| Compound | Space group | Functional | Remark | Result |
|---|---|---|---|---|
| Pt5Cu7(010) surface | Cmmm | ML-r2SCAN meta-GGA | - | surface energy per unit area 1.8 J/m^2 |
| MnWCu | Pnma | ML-r2SCAN meta-GGA | without LO-TO splitting | maximum zone-center phonon frequency (no LO-TO splitting) 280 cm⁻¹ |